{"formula": "R-3m BaGeF6(10-10) on P21/c TaON(100), fit 2", "xc": "ML-r²SCAN+rVV10 with HSE06 band edges", "hole barrier from BaGeF6 into TaON [eV]": -3.92}
{"formula": "InGaAs2(100) (P-4m2) [zincblende (110)]/zinc fluoride (100) (P4_2/mnm) heterojunction", "xc": "ML-r²SCAN+rVV10 with HSE06 band edges", "hole barrier from InGaAs2 into ZnF2 [eV]": 4.66}
{"formula": "BaMg2Bi2(0001) (P-3m1)/Ga2AsP(100) (P-4m2) [zincblende (110)] heterojunction, coincidence cell 3", "xc": "ML-r²SCAN+rVV10 with HSE06 band edges", "hole barrier from BaMg2Bi2 into Ga2AsP [eV]": 0.65}
{"formula": "potassium nitrate (11-20) (R3m)/silica(10-10) (P3_221) heterojunction", "xc": "ML-r²SCAN+rVV10 with HSE06 band edges", "hole barrier from KNO3 into SiO2 [eV]": 1.11}
{"formula": "zinc oxide (11-20) (P6_3mc)/bismuth oxyfluoride (001) (P4/nmm) heterojunction", "xc": "ML-r²SCAN+rVV10 with HSE06 band edges", "hole barrier from ZnO into BiOF [eV]": 0.93}
{"formula": "Y3GaO6(110) (Cmc2_1)/SrCuAs(10-10) (P6_3/mmc) heterojunction", "xc": "ML-r²SCAN+rVV10 with HSE06 band edges", "hole barrier from Y3GaO6 into SrCuAs [eV]": -4.05}
{"formula": "yttrium scandate (001) (Pnma)/aluminum arsenide (110) (F-43m) heterojunction", "xc": "ML-r²SCAN+rVV10 with HSE06 band edges", "hole barrier from YScO3 into AlAs [eV]": -2.50}
{"formula": "Fd-3m Si(110) on Pm-3m BaSnO3(110)", "xc": "ML-r²SCAN+rVV10 with HSE06 band edges", "hole barrier from Si into BaSnO3 [eV]": 2.84}
{"formula": "Fm-3m NaCl(110) on P63mc AlN(11-20), fit 2", "xc": "ML-r²SCAN+rVV10 with HSE06 band edges", "hole barrier from NaCl into AlN [eV]": -2.05}
{"formula": "InGaP2(100) (P-4m2) [zincblende (110)]/CsCuO(010) (Cmcm) heterojunction, coincidence cell 3", "xc": "ML-r²SCAN+rVV10 with HSE06 band edges", "hole barrier from InGaP2 into CsCuO [eV]": -0.75}
{"formula": "Ge4As2Te7(0001) (R-3m)/sodium fluoride (100) (Fm-3m) heterojunction, coincidence cell 2", "xc": "ML-r²SCAN+rVV10 with HSE06 band edges", "hole barrier from Ge4As2Te7 into NaF [eV]": 4.02}
{"formula": "barium hydride chloride (001) (P4/nmm)/KPrO2(10-14) (R-3m) heterojunction", "xc": "ML-r²SCAN+rVV10 with HSE06 band edges", "remark": "4f levels left out", "hole barrier from BaHCl into KPrO2 [eV]": -0.76}